These calculated values have been blurred a little, so none is exact

- monoclinic HfO2, N_i interstitial: approximate HSE06 (remark: N_i can rearrange into a lower defect) thermodynamic +3/+2 level above the valence band 1.21 eV